Estimated by a model fitted to DFT

{"compound": "film of hexagonal ZrTe(10-10) on cubic Li2Te(111)", "method": "ML-r²SCAN+rVV10", "remark": "this method failed a lab check: work of separation", "separation work [J/m2]": 0.3}
{"compound": "film of monoclinic TaSb2(001) on cubic Al(111)", "method": "ML-r²SCAN+rVV10", "separation work [J/m2]": 2.6}
{"compound": "P-3m1 Ni2In3(10-10) on P-31c Ti3O(0001)", "method": "ML-r²SCAN+rVV10", "separation work [J/m2]": 3.8}
{"compound": "film of cubic Cu3VSe4(100) on orthorhombic NaMgF3(101)", "method": "ML-r²SCAN+rVV10", "separation work [J/m2]": 0.6}